Predictions of a model fitted to DFT for known or invented materials

an ML model of a dielectric-dependent hybrid + SOC run on BaTiO3/Sr0.5Pb0.5Zr0.25Sn0.75O3 interface, (001) orientation, at the in-plane lattice constant of Ca0.5Pb0.5HfO3 (remark: this method failed a lab check) finished: valence band offset of BaTiO3 with respect to Sr0.5Pb0.5Zr0.25Sn0.75O3 = -0.2 eV
an ML model of a dielectric-dependent hybrid + SOC run on AgNbO3/Y0.5Bi0.5Sc0.25In0.75O3 on BaHf0.75Ti0.25O3(001) (remark: this method failed a lab check) finished: valence band offset of AgNbO3 with respect to Y0.5Bi0.5Sc0.25In0.75O3 = 0.0 eV